Predictions of a model fitted to DFT for real and hypothetical materials (not calculations):

Calculations on Pd4Ge (I4/m) with ML-r2SCAN meta-GGA yield a compressional wave velocity of 4.37 km s⁻¹.

With ML-r2SCAN with spin–orbit coupling, we obtain for SrZn3Tc2O10H2 (R-3m) a spin-splitting coefficient α for conduction electrons of 0.0000 eV Å.